Estimates for ideal, clean interfaces

ML-estimated r2SCAN+rVV10 run on Bi₂SiO₅ (110) (Cmc2₁) covered by GaP (110) (F-43m) finished: interfacial work of separation = 1.3 J m⁻²
ML-estimated r2SCAN+rVV10 run on Ia-3 Lu2O3(110) on I-43d Bi4Si3O12(110) finished: interfacial work of separation = 1.7 J m⁻²
ML-estimated r2SCAN+rVV10 run on NiGe (011) (Pnma) covered by Sr (10-10) (P6₃/mmc) finished: interfacial work of separation = 2.2 J m⁻²
ML-estimated r2SCAN+rVV10 run on RbNdO₂ (0001) (R-3m) covered by Re (0001) (P6₃/mmc) (remark: this method failed a lab check: work of separation) finished: interfacial work of separation = 0.5 J m⁻²